Estimates, from a fitted model

# ML-estimated in-plane lattice constant [ångströms]; ML-estimated coefficient of thermal conductivity [W/mK]
Li0.13Ag0.87GaO2 [I-42d, no. 122] is 5.815, 2.5
TiNa4Ge2 [R-3m, no. 166] is 6.62, 1.4
RbRuO4 [I41/a] is 6.031, 1.7
ZnInPO [R-3m, no. 166] is 3.843, 6.1
iron thioaluminate (FeAl2S4) [Fd-3m, no. 227] is 10.19, 2.5
Ir0.9Re0.1 [Fm-3m] is 6.52, 90
Dy0.1Nd0.9Ga2 [P6/mmm] is 4.338, 14
Pb20Sr31 [I4/mcm, no. 140] is 8.92, 0.8
In0.982Te0.828Au0.1843Na0.0057 [Pm-3m, no. 221] is 7.38, 1.6
Mn1.38Al0.62 [P4/mmm, no. 123] is 3.123, 16
TeZnPO [P4/nmm, no. 129] is 4.758, 2.7
ZnFeLuBaO5 [P4mm, no. 99] is 3.891, 2.9
Al0.6154Ga0.1086Ge0.356Ni2.92 [Pm-3m] is 3.771, 17
Eu5B5Ge [P-6m2, no. 187] is 6.40, 3.2
SrAlBiO4 [R-3m, no. 166] is 6.094, 1.8
Fe0.4Ga0.6N [P6_3mc, no. 186] is 3.493, 19
Pd3Zr5 [P6_3/mcm, no. 193] is 7.35, 8
SrHgO4C4As4 [I-4, no. 82] is 10.53, 1.8
LuFe3B4O12 [R32, no. 155] is 9.24, 6.6
LaTlS2 [R-3m, no. 166] is 4.252, 1.3
Sr2FeMo0.1W0.9O6 [Fm-3m, no. 225] is 6.216, 2.3
Sn2Au4Ce [I4/mcm, no. 140] is 7.67, 12
Fe3.2Ge0.8N0.86 [I4/mcm, no. 140] is 4.777, 7.0
Ho4NiB3.5Zn10.5 [P4/mnc] is 9.58, 18
GdLiS2 [R-3m, no. 166] is 4.049, 2.1
K2Mg3SiAs4 [I4/mmm] is 5.055, 2.4
BaAlSiH0.2Cl0.8 [P3m1, no. 156] is 5.277, 1.8
ZrK2Ge3O9 [P6_3/m, no. 176] is 7.10, 2.6
Zr3TlNi [Pm-3m, no. 221] is 6.95, 11
Cu0.96GaMn0.04Te2 [I-42d] is 6.066, 5.2
Te0.7Fe6.3Al2 [P-3m1, no. 164] is 6.35, 9
In12S [R-3m, no. 166] is 9.83, 17